crystal & symmetry & system & theory & remark & result \\
\hline
Ta$_4$Co$_2$PdSe$_{12}$ in bilayer form & - & - & ML-r²SCAN+rVV10 & this method failed a lab check & work of separation 0.340 J/m² \\
ZrCr2 on Ge(001) & - & - & ML-r2SCAN & - & interface energy -0.11 J/m² \\
amorphous Hf0.9Ca0.1Se1.16N0.5 on 4H-SiC & - & - & ML-r²SCAN with hybrid band edges & a learned potential made the glass; this method failed a lab check & electron barrier 0.13 eV \\
amorphous Al42Te35S23 & - & - & ML-r²SCAN+rVV10 & a learned potential made the glass & density 3.97 g/cm³ \\
GaAs$_{1-x}$Sb$_x$ (x = 0.6875)/In$_x$Al$_{1-x}$P (x = 0.1875) heterojunction (substrate: AlAs$_{0.75}$Sb$_{0.25}$(001)) & - & - & ML-HSE06 + spin-orbit coupling & this method failed a lab check & hole barrier from the first layer into the second 1.38 eV \\
In0.5Al0.3125Ga0.1875As/Al0.75Ga0.25As0.1875Sb0.8125 on In0.125Al0.875Sb(001) & - & - & ML-HSE06 + spin-orbit coupling & this method failed a lab check & hole barrier from the first layer into the second -0.17 eV \\
Pr$_7$Ni$_3$ & P6$_3$mc, No. 186 & - & ML-r2SCAN & - & shear modulus 12.5 GPa \\
Cr$_3$Ge/c-BN(110) stack & - & - & ML-r²SCAN with HSE06 band edges & this method failed a lab check & electron barrier 3.08 eV \\
β-Ga2O3/β-Al1.5Ga0.5O3 on β-Al0.75In0.5Ga0.75O3(010) & - & - & an ML model of a dielectric-dependent hybrid + spin-orbit coupling & this method failed a lab check & electron barrier from the first layer into the second 1.39 eV \\
Al & Im$\bar{3}$m, No. 229 & dilute Zr solute & ML-r2SCAN & - & heat of solution from its element -1.20 eV \\
ordered Hf$_{0.5}$Ti$_{0.5}$C & Fd$\bar{3}$m, No. 227 & neutral C vacancy defect, C-rich regime & ML-r2SCAN & - & defect formation energy 0.95 eV \\
film of Yb$_3$Si$_5$(10$\bar{1}$0) on InSe(0001) [P$\bar{6}$m2] & - & - & ML-r²SCAN+rVV10 with HSE06 band edges & this method failed a lab check & electron barrier 0.05 eV \\
film of tetragonal HfO$_2$(001) on Cu$_2$HgSiS$_4$(110) & - & - & ML-r²SCAN+rVV10 with HSE06 band edges & - & valence offset (film less substrate) -3.12 eV \\
Ti$_2$IrCuGe$_2$ & I$\bar{4}$2d, No. 122 & (110) face, from the bulk band edges & ML-r2SCAN & - & ionization potential 4.59 eV \\
Ag$_2$SrAl$_2$S$_5$ & Cm, No. 8 & Ge substituting for S & an ML model of the study of a defect (r²SCAN, against HSE06's band edges) & further charges may be stable & defect's formation energy in mid-gap, under the growth that favours it 2.22 eV \\
amorphous Ge$_{39}$Se$_{46}$Te$_{15}$ & - & - & ML-r²SCAN+D3 & a learned potential made the glass & formation energy -0.11 eV/atom \\